# A fitted model's guesses for known or invented materials

According to ML-r2SCAN, an isolated Au impurity in Cr (Im3̄m) has a heat of solution from its element of 1.0 eV.

At the ML-r²SCAN+rVV10 level, an isolated Ga impurity in Bi (R3̄m) shows a heat of solution from its element of 0.6 eV.